# Learned estimates of DFT results for real and hypothetical materials

crystal	space group	case	functional	remark	result
BeCu on 6H-SiC(0001)	-	-	ML-r²SCAN	-	interface energy 2.00 J/m²
NiAl(110)/α-cristobalite-type SiO2(101) interface	-	-	ML-r²SCAN+rVV10 with HSE06 band edges	-	electron injection barrier 3.93 eV
Ba5Ga2Bi	#140	-	ML-r²SCAN	-	E_f -0.63 eV per atom
SrAcMgAsO6	#129	-	ML-r²SCAN and HSE06	-	electronic dielectric constant 3.74
Zr2Ni2GaSb	#160	vacancy-mediated antimony self-diffusion, ion charge: -3, path: the easiest	ML-HSE06 on a learned potential's paths	-	migration barrier 2.14 eV
ordered Ga0.5Al0.5N	#26	neutral V_Ga, Ga-rich	ML-r²SCAN	-	ΔE_f 7.69 eV
bilayer TcBr3	-	-	ML-r²SCAN+rVV10	this method failed a lab check	work of separation W_sep 0.226 J/m²
β-AlGaO3/β-Al0.25In0.5Ga1.25O3 on β-Al2O3(−201)	-	-	an ML model of a dielectric-dependent hybrid + SOC	this method failed a lab check	conduction-band edge of β-Al0.25In0.5Ga1.25O3 above that of β-AlGaO3 -1.12 eV
LiB5O2N4	#115	neutral V_Li, Li-rich	ML-r²SCAN	-	ΔE_f 4.17 eV
TcS2OF	Pm-3m	(111) surface	ML-GGA-PBEsol	-	surface energy 0.26 J/m²
largely disordered SrSc in contact with a-ZrO2	-	-	ML-r²SCAN	a learned potential made the glass	unrelaxed work of adhesion 4.24 J/m²
Ca3Co	#221	-	ML-r²SCAN	-	bulk elastic modulus 24.4 GPa